Machine-learning estimates, not calculations

formula	theory	remark	work of separation [J/m²]
Rh (001)/TiO2 (110) (brookite type) interface	surrogate r2SCAN+rVV10	this method failed a lab check: a work of adhesion's change between two substrates	1.6
Ni2Si (001) (Pnma)/SrTl (111) (Pm-3m) interface	surrogate r2SCAN+rVV10	-	2.3
Ni3Ge (111) (Pm-3m)/ZnPdF6 (0001) (R-3) interface	surrogate r2SCAN+rVV10	this method failed a lab check: work of separation	2.1
NaI (100) (Fm-3m)/KCl (100) (Fm-3m) interface	surrogate r2SCAN+rVV10	-	0.4
YSe (100) (Fm-3m)/BeO (11-20) (P6_3mc) interface	surrogate r2SCAN+rVV10	this method failed a lab check: work of separation	0.4
AlP (111)B (F-43m)/SrCuAs (0001) (P6_3/mmc) interface	surrogate r2SCAN+rVV10	-	1.1
Sn (100)/Y-terminated aluminium diboride-structured YB2 (11−21) interface	surrogate r2SCAN+rVV10	this method has passed no lab check, and failed one on pairs that react	1.9
Sr4As2O (001) (I4/mmm)/RuSi (100) (P2_13) interface	surrogate r2SCAN+rVV10	-	2
PtGe2 (110) (Pnnm)/BaMoO4 (001) (I4_1/a) interface	surrogate r2SCAN+rVV10	this method failed a lab check: work of separation	0.4
WC (10-10) (P-6m2)/MoP (0001) (P-6m2) interface	surrogate r2SCAN+rVV10	-	5.9
TaNi3 (010) (Pmmn)/SrBi2O4 (100) (C2/m) interface	surrogate r2SCAN+rVV10	this method failed a lab check: work of separation	1.5
Cr3C (011) (Pnma)/HfSi (110) (Pnma) interface	surrogate r2SCAN+rVV10	-	4.4
Im-3m Ta(100) on Pnma PtGe(011)	surrogate r2SCAN+rVV10	-	3.8
R-3m PdCoO2(01-12) on P4/mmm TiAl(001)	surrogate r2SCAN+rVV10	-	4.7
CuMnAs (100) (P4/nmm)/Ti3Se4 (10-10) (P6_3/m) interface	surrogate r2SCAN+rVV10	-	1.3
V3Si (110) (Pm-3n)/TaNi2 (112) (I4/mmm) interface	surrogate r2SCAN+rVV10	-	5.5
NiSi2 (111) (Fm-3m)/V3Si (100) (Pm-3n) interface	surrogate r2SCAN+rVV10	-	3.6
CaSnF6 (11-20) (R-3)/Ga4GeO8 (20-1) (C2/m) interface	surrogate r2SCAN+rVV10	-	1.3
CdTe (100) (F-43m)/AgScO2 (01-12) (R-3m) interface	surrogate r2SCAN+rVV10	-	0.6
GaAs (100) (F-43m)/La4Ti3O12 (10-14) (R-3) interface	surrogate r2SCAN+rVV10	-	1.2
SrF2 (111) (Fm-3m)/Sr3P2O8 (0001) (R-3m) interface	surrogate r2SCAN+rVV10	-	0.4
InN (10-10) (P6_3mc)/MgO2H2 (0001) (P-3m1) interface	surrogate r2SCAN+rVV10	-	0.8
ScAs (100) (Fm-3m)/MoS2 (0001) (P6_3/mmc) interface	surrogate r2SCAN+rVV10	this method failed a lab check: work of separation	0.4
P63/mmc Sr(0001) on Pm-3m CoGa(110)	surrogate r2SCAN+rVV10	-	2
Li (110)/SiC (110) (zinc blende type) interface	surrogate r2SCAN+rVV10	this method failed its lab check	2.3
HfGeTe4 (010) (Cmc2_1)/Bi2SiO5 (100) (Cmc2_1) interface	surrogate r2SCAN+rVV10	-	0.2
Ir (100) (Fm-3m)/Cu3Sn (100) (Pmmn) interface	surrogate r2SCAN+rVV10	-	4.2
TaB2 (10-11) (P6/mmm)/LuMg (111) (Pm-3m) interface	surrogate r2SCAN+rVV10	-	2.6
Na (110) (Im-3m)/BaNbO3 (111) (Pm-3m) interface	surrogate r2SCAN+rVV10	-	0.9
Rh(111) on Nb2C(01−11) (anti-CdI2 structure)	surrogate r2SCAN+rVV10	this method has passed no lab check, and failed one on pairs that react	4.8
Bi(0001) on Ru-ended RuSi(111) (caesium chloride structure)	surrogate r2SCAN+rVV10	this method has passed no lab check, and failed one on pairs that react	1.9
Sr (001)/ζ-Fe2N-structured Mo2C (101) interface	surrogate r2SCAN+rVV10	this method has passed no lab check, and failed one on pairs that react	1.9